crystal; symmetry; method; result
Sr3Mn4Ge9I32; Pm; ML-HSE06 hybrid DFT; electronic permittivity 5.56
Li3LaB18N6; P1; ML-r²SCANh; electronic permittivity 6.56
La2NdDyO6; C2; ML-HSE06 hybrid DFT; electronic permittivity 3.76
BaZnOTe; P63mc; ML-r2SCAN meta-GGA; electronic permittivity 5.51
beryllium diphosphide; P43212; ML-r2SCAN meta-GGA; electronic permittivity 8.6
zirconium dicarbonate; P42/nmc; ML-r²SCAN and r²SCAN+rVV10; electronic permittivity 3.24
lanthanum gallium oxide (LaGa3O6); Pnma; ML-HSE06 hybrid DFT; electronic permittivity 3.91
caesium hexafluorotantalate; R-3; ML-r2SCAN meta-GGA; electronic permittivity by r2SCAN 2.09
Li6FeBr8; I4/mmm; ML-r²SCAN+U+rVV10 and PBEsol+U; electronic permittivity 3.60
BaGe2As2; P42mc; ML-r²SCAN and r²SCAN+rVV10; electronic permittivity 12.8
Dy2GeS4; C2; ML-r²SCAN and HSE06; electronic permittivity 7.42
TaMnRuSn; F-43m; ML-r2SCAN meta-GGA; electronic permittivity 26.1
WMoSeS3; P-6m2; ML-HSE06 hybrid DFT; electronic permittivity 11.2
radium calcium thulium oxide (RaCaTm4O8); Pmc21; ML-r2SCAN meta-GGA; electronic permittivity by r2SCAN 3.97
Rb6Nb2SiPb2S12; P-1; ML-r²SCAN and r²SCAN+rVV10; electronic permittivity 4.27
rubidium indium tungsten oxide (RbInW2O8); P-3m1; ML-r2SCAN meta-GGA; electronic permittivity by r2SCAN 2.75
CsSi2Br3; Cmcm; ML-HSE06 hybrid DFT; electronic permittivity 3.87
LiMnF3; Pm-3m; ML-HSE06 hybrid DFT; electronic permittivity 2.16
K2NaLaCl6; Fm-3m; ML-r²SCAN and r²SCAN+rVV10; electronic permittivity 2.52
indium tungsten oxide (In2WO6); Pnnm; ML-r²SCAN and HSE06; electronic permittivity 4.33
lead iron oxide (Pb4Fe4O11); Cmmm; ML-r²SCAN+U and PBEsol+U; electronic permittivity 10.4
CdAlAsTe; Imma; ML-r2SCAN meta-GGA; electronic permittivity by r2SCAN 8.4
tantalum indium oxide (TaInO4); Pnna; ML-r2SCAN meta-GGA; electronic permittivity 4.60
Pb2ScVO6; Fm-3m; ML-HSE06 hybrid DFT; electronic permittivity 6.71
InAcTe3; R3m; ML-HSEsol; electronic permittivity 8.3
NiAsF5; P-1; ML-r²SCAN+U and HSE06; electronic permittivity 2.45
C4H12Cl4FeP; P63mc; ML-HSE06 hybrid DFT; electronic permittivity 2.73
calcium magnesium scandium sulfide (CaMgSc4S8); R3m; ML-HSE06 hybrid DFT; electronic permittivity 5.15
BiVO3; Pnn2; ML-HSE06 hybrid DFT; electronic permittivity 6.35
magnesium nickel iridium fluoride (MgNi4IrF14); C2/c; ML-HSE06 hybrid DFT; electronic permittivity 2.48
magnesium cadmium zinc selenide (MgCd2ZnSe4); I-4; ML-r2SCAN meta-GGA; electronic permittivity by r2SCAN 5.76
cesium lanthanum selenide (CsLaSe2); R-3m; ML-r2SCAN meta-GGA; electronic permittivity by r2SCAN 4.85